Machine-learning estimates, not calculations

bixbyite yttrium oxide, diffusion of O-site P via O vacancies, 1- charge state by ML-HSE06 -> migration barrier 2.67 eV
ZrSiO4 (space group I41/amd), Cl migration by the interstitial mechanism, zircon-type, charge +3 by ML-estimated HSE06 -> migration barrier 1.35 eV
zinc-blende boron nitride, diffusion of interstitial Co, 2+ charge state by estimated HSE06 -> migration barrier 1.53 eV
cadmium telluride, diffusion of interstitial N, neutral charge state by estimated r²SCAN -> migration barrier 0.81 eV
SiC (space group P63mc), Ti migration by the vacancy mechanism, 4H, on C's site, paired with a vacancy of C, charge +1 by surrogate r²SCAN -> migration barrier 5.27 eV
GaN (space group P63mc), Fe migration by the interstitial mechanism, wurtzite, charge +3 by surrogate r²SCAN -> migration barrier 1.65 eV
CoSi2 (space group Fm-3m), Nb migration by the vacancy mechanism, fluorite-type, on Si's site, paired with a vacancy of Si by ML-r²SCAN -> migration barrier 2.14 eV
GeO2 (space group P3121), vanadium migration by the interstitial mechanism, α-quartz, charge +1 by ML-HSE06 -> migration barrier 0.93 eV
zinc-blende ZnS, diffusion of interstitial Sn, 1+ charge state by ML-predicted r²SCAN -> migration barrier 0.89 eV
SiO2 (space group P3221), Br migration by the vacancy mechanism, α-quartz, on O's site, paired with a vacancy of O, charge +1 by estimated HSE06 -> migration barrier 4.89 eV
gallium phosphide, diffusion of P-site N via P vacancies, 1- charge state by ML-predicted r²SCAN -> migration barrier 2.83 eV
titanium nitride, diffusion of Ti-site C via Ti vacancies by ML-r²SCAN -> migration barrier 3.35 eV
orthorhombic yttrium fluoride, diffusion of F-site Ga via F vacancies, 5+ charge state by ML-HSE06 -> migration barrier 1.84 eV
rhombohedral yttrium oxyfluoride, diffusion of interstitial S, 2- charge state by ML-estimated r²SCAN -> migration barrier 1.87 eV
germanium, diffusion of interstitial Mn, 2+ charge state by ML-estimated r²SCAN -> migration barrier 0.48 eV
diamond-cubic carbon, diffusion of interstitial Cr, 3+ charge state by estimated r²SCAN -> migration barrier 2.39 eV
magnesium oxide, diffusion of interstitial Cl, 1- charge state by estimated HSE06 -> migration barrier 1.41 eV
indium phosphide, diffusion of interstitial vanadium, 3+ charge state by surrogate r²SCAN -> migration barrier 1.44 eV
bulk 2H-molybdenum disulfide, diffusion of interstitial Cl, 1- charge state by ML-estimated HSE06 -> migration barrier 0.86 eV
Ga2O3 (space group C2/m), Au migration by the interstitial mechanism, β-phase, charge +3 by ML-HSE06 -> migration barrier 1.29 eV
fluorite-type calcium fluoride, diffusion of interstitial vanadium, 2+ charge state by ML-estimated r²SCAN -> migration barrier 2.26 eV
monoclinic zirconia, diffusion of interstitial vanadium, 5+ charge state by ML-predicted r²SCAN -> migration barrier 1.96 eV
rutile titanium dioxide, diffusion of interstitial F, 1+ charge state by ML-predicted r²SCAN -> migration barrier 1.56 eV
zircon-type hafnium silicate, diffusion of interstitial Mo, 4+ charge state by estimated r²SCAN -> migration barrier 1.01 eV
aluminum nitride, diffusion of N-site Se via N vacancies, neutral charge state by ML-predicted r²SCAN -> migration barrier 5.05 eV
gallium arsenide, diffusion of interstitial Ta, neutral charge state by ML-HSE06 -> migration barrier 1.65 eV
zinc oxide, diffusion of interstitial Zr, 2+ charge state by ML-estimated r²SCAN -> migration barrier 1.14 eV
orthorhombic disilicon dinitride oxide, diffusion of interstitial Fe, 3+ charge state by surrogate HSE06 -> migration barrier 0.74 eV
SnO2 (space group P42/mnm), Fe migration by the interstitial mechanism, rutile, charge 0 by surrogate HSE06 -> migration barrier 0.35 eV
WSe2 (space group P63/mmc), Cr migration by the interstitial mechanism, bulk 2H, charge 0 by ML-r²SCAN -> migration barrier 1.13 eV
monoclinic hafnium oxide, diffusion of interstitial B, 1- charge state by ML-HSE06 -> migration barrier 1.84 eV
gold, diffusion of Au-site Ta via Au vacancies by surrogate r²SCAN -> migration barrier 0.59 eV